A fitted model's guesses for materials that may not exist (not calculations).

La4Pt3FeCu4 (space group P-4m2) by ML-DFT (r2SCAN) → absolute value of the spin polarization at E$_F$ 1.0 %